Calculated results with some random noise added

diamond-cubic germanium (space group Fd-3m), vacancy-F pair (V_Ge–F_i)
functional: approximate HSE06
(+1/0) charge transition level above the VBM: -0.28 eV

C (space group Fd-3m), S on C's site next to S on C's site
functional: approximate HSE06
(+2/+1) charge transition level above the VBM: 2.92 eV